Properties predicted by machine learning:

Calculations on AgAuF4 [I4/mcm] with ML-r2SCAN yield an ε$_{∞}$ of 3.86.
Calculations on Ra2VNiSbO8 [Cm] with ML-HSE06 yield an ε$_{∞}$ of 3.82.
Calculations on Mg$_{3}$ZrO$_{5}$ [C2/m] with ML-r2SCAN yield a clamped-ion permittivity ε$_{∞}$ computed with the r2SCAN functional of 3.39.
Calculations on Li$_{4}$Cu$_{2}$Te$_{2}$Se [P-3m1] with ML-HSE06 yield an ε$_{∞}$ of 6.20.
With ML-HSE06, we obtain for GeSb2S4 [R-3m] an ε$_{∞}$ of 16.7.
Calculations on Li$_{2}$NiMn(VO$_{4}$)$_{2}$ [Pmmn] with ML-HSE06, on the structure from r²SCAN+U yield an ε$_{∞}$ of 4.22.
With ML-r2SCAN, we obtain for SrNbWO$_{6}$ [P2$_{1}$/c] a clamped-ion permittivity ε$_{∞}$ computed with the r2SCAN functional of 5.46.
Calculations on Ba$_{2}$Sb$_{2}$O$_{7}$ [C2/m] with ML-r2SCAN yield an ε$_{∞}$ of 3.08.